Properties predicted by machine learning for materials that may not exist.

formula	functional	rigid work of separation [J m⁻²]
monolayer arsenene on AuIn2(111)	ML-r²SCAN+rVV10	0.49
monolayer WS2 in contact with Y(10-10)	ML-r²SCAN+rVV10	1.78
monolayer GaSe on NbSe2	ML-r²SCAN+rVV10	0.26
monolayer GaS in contact with Zn(0001)	ML-r²SCAN+rVV10	0.32
monolayer HfS2 on ZrSiS	ML-r²SCAN+rVV10	0.26
monolayer PbI2 on Ag(100)	ML-r²SCAN+rVV10	0.40
monolayer SnSe in contact with RuO2(110)	ML-r²SCAN+rVV10	1.81
monolayer MoSi2N4 on Os(10-10)	ML-r²SCAN+rVV10	0.54
monolayer MoSe2 in contact with Td-WTe2	ML-r²SCAN+rVV10	0.27
monolayer SnSe2 on Sn(101)	ML-r²SCAN+rVV10	0.87
monolayer phosphorene in contact with TaN(100)	ML-r²SCAN+rVV10	2.99
monolayer Bi2Se3 in contact with Cu(100)	ML-r²SCAN+rVV10	1.52
monolayer Bi2Te3 on Au(111)	ML-r²SCAN+rVV10	0.75
monolayer MoSe2 in contact with CoSi2(110)	ML-r²SCAN+rVV10	0.66
monolayer Bi2Se3 in contact with CuZn(110)	ML-r²SCAN+rVV10	1.03
monolayer MoSSe (S side down) in contact with Cu3Au(111)	ML-r²SCAN+rVV10	0.85
monolayer BiOBr in contact with Cd(10-10)	ML-r²SCAN+rVV10	0.28
monolayer MoSe2 in contact with Ti2CCl2	ML-r²SCAN+rVV10	0.29
monolayer phosphorene in contact with Cu(110)	ML-r²SCAN+rVV10	1.67
monolayer ZrS3 in contact with Cd(10-10)	ML-r²SCAN+rVV10	0.40
monolayer PtSe2 in contact with RuAl(110)	ML-r²SCAN+rVV10	1.81
monolayer PdSe2 in contact with Ru(0001)	ML-r²SCAN+rVV10	3.44
monolayer MoSi2N4 in contact with WSi2(110)	ML-r²SCAN+rVV10	0.39
monolayer PtS2 in contact with NbS2	ML-r²SCAN+rVV10	0.29
monolayer α-In2Se3 (tetrahedral In down) in contact with 1T-TaS2	ML-r²SCAN+rVV10	0.25
monolayer MoSSe (S side down) in contact with Ti3C2Cl2	ML-r²SCAN+rVV10	0.29
monolayer WSSe (Se side down) in contact with Os(0001)	ML-r²SCAN+rVV10	1.15
monolayer BiOCl on Os(0001)	ML-r²SCAN+rVV10	0.46
monolayer ZrS2 in contact with NiAl(110)	ML-r²SCAN+rVV10	0.89
monolayer PbI2 in contact with Sn(100)	ML-r²SCAN+rVV10	0.25
monolayer ZrS3 in contact with Mo(100)	ML-r²SCAN+rVV10	5.80